Estimates, from a fitted model

Columns: ML-estimated static permittivity; ML-estimated fundamental band gap [eV]
PbGeSeO₆: 22.8, 3.94
Cl₆NbRb: 7.6, 2.81
Fe₄ScClO₁₀: 14.8, 2.05
PbSn₀.₇Ti₀.₃S₃: 69, 1.27
LaBa₃Sb₃O₁₂: 16.6, 3.81
AgTa0.71Nb0.29O3: 353, 2.92
Ca3MgNb2O9: 26.6, 3.99
Ga₃LuK₉F₂₁: 6.5, 8.45